Estimates, from a fitted model

Columns: ML-estimated elastic constant C44 [GPa]; ML-estimated heat of formation [eV atom⁻¹]; ML-estimated volume per atom [Å³]; ML-estimated fusion temperature [kelvins]
PRhO<sub>4</sub>, 81, -1.8, 11.4, 1300
Gd2SnI2 [R-3m], 13.5, -1.3, 36, 1400
Fe<sub>0.12</sub>Ni<sub>0.88</sub>, 128, -0.08, 11.0, 1700
K2AgO2 [P-3m1], 15.0, -1.0, 19.2, 970
Cu<sub>0.9772</sub>W<sub>0.0228</sub>, 75, 0.04, 11.9, 1300
Ag<sub>0.8</sub>Ni<sub>0.2</sub>, 49.0, 0.11, 15.8, 1100
Zn<sub>0.9</sub>Mn<sub>0.1</sub>O<sub>2</sub>H<sub>2</sub> [P-3m1, trigonal], 16.2, -1.3, 9.9, 800
Bi2Te1.4Se1.6, 22.7, -0.23, 31, 920
Zn<sub>2</sub>Sn [Pn-3m, cubic], 26.0, 0.00, 21, 600
Nb<sub>0.91</sub>Rh<sub>0.09</sub>, 32.7, -0.10, 17.5, 2100
Cd<sub>4</sub>SF<sub>6</sub>, 23.1, -2.1, 15.0, 1200
BaClBr [P4/nmm], 13.8, -2.8, 31, 1100
Pd0.46Rh0.54, 125, 0.02, 14.2, 1900
KLiS<sub>0.9</sub>W<sub>0.1</sub>O<sub>4</sub>, 20.8, -2.1, 14.4, 990
TaGa [P4/mmm, tetragonal], 83, -0.28, 16.3, 1900
Sc<sub>6</sub>Co, 29.6, -0.18, 22, 1400